# Predictions of a model fitted to DFT for possibly hypothetical materials (not simulated directly)

## film of Zr3Hf on amorphous ZrO2
ML-DFT-r2SCAN results
remark: a learned potential made the glass; this method failed a lab check
EWF: 3.71 eV

## film of Mo3Si on amorphous HfSiO4
ML-DFT-r2SCAN results
remark: a learned potential made the glass; this method failed a lab check
EWF: 4.19 eV

## film of Mn3Ti on amorphous HfSiO4
ML-DFT-r2SCAN results
remark: a learned potential made the glass; this method failed a lab check
EWF: 4.06 eV

## film of NiZr on amorphous HfO2
ML-DFT-r2SCAN results
remark: a learned potential made the glass; this method failed a lab check
EWF: 3.56 eV

## film of Mg3Rh on amorphous HfSiO4
ML-DFT-r2SCAN results
remark: a learned potential made the glass; this method failed a lab check
EWF: 3.69 eV

## film of W3Sc on amorphous ZrO2
ML-DFT-r2SCAN results
remark: a learned potential made the glass; this method failed a lab check
EWF: 3.69 eV

## film of crystalline Au3V on amorphous HfO2
ML-DFT-r2SCAN results
remark: a learned potential made the glass; this method failed a lab check
EWF: 4.55 eV

## crystalline Si3WN4 on amorphous Al2O3 with 2 O/nm² between them
ML-DFT-r2SCAN results
remark: a learned potential made the glass; this method failed a lab check
EWF: 4.19 eV

## film of crystalline MoC on amorphous ZrO2, with 2 O/nm² at the interface
ML-DFT-r2SCAN results
remark: a learned potential made the glass; this method failed a lab check
EWF: 4.07 eV

## film of crystalline Ir3Ni on amorphous Al2O3
ML-DFT-r2SCAN results
remark: a learned potential made the glass; this method failed a lab check
EWF: 5.25 eV

## film of crystalline Sr3WN4 on amorphous HfO2
ML-DFT-r2SCAN results
remark: a learned potential made the glass; this method failed a lab check
EWF: 3.58 eV

## film of crystalline BeSb on amorphous ZrO2, with 7 O/nm² at the interface
ML-DFT-r2SCAN results
remark: a learned potential made the glass; this method failed a lab check
EWF: 4.06 eV